A fitted model's guesses:

## PbGa2Al2O7 (C2/c)
ML-r2SCAN meta-GGA results
bulk modulus: 92 GPa